Surrogate-model predictions

When La on In's site next to interstitial O in bixbyite In2O3 (Ia-3) is calculated with estimated hybrid DFT (HSE06), the complex binding energy (n-type limit, EF = Ec, isolated defects minus complex) is 0.63 eV.